Neural-network predictions (not simulated directly).

We ran ML-DFT (r2SCAN) on Ba2Sr3Zn4 (P21/c) and found that its plasma frequency ω_p is 1.79 eV.

We ran ML-DFT (r2SCAN) on Pd2Yb (P6_3/mmc, #194) and found that its plasma frequency ω_p is 2.70 eV.

We ran ML-DFT (r2SCAN) on Al3Mn2Si (Fd-3m, #227) and found that its plasma frequency ω_p is 1.61 eV.

When RhIr3Si2 (P-4m2) is calculated with ML-DFT (r2SCAN), the plasma frequency ω_p is 7.08 eV.

We ran ML-DFT (r2SCAN) on Sr3Co2Si4 (C2/m) and found that its plasma frequency ω_p is 2.38 eV.

We ran ML-DFT (r2SCAN) on Sr3CaZr8Zn16 (P42/mnm) and found that its plasma frequency ω_p is 2.10 eV.

We ran ML-DFT (r2SCAN) on Zn11PtLu (C2/m, #12) and found that its plasma frequency ω_p is 5.44 eV.

When Ca2Rh2As (C2/c) is calculated with ML-DFT (r2SCAN), the plasma frequency ω_p is 2.22 eV.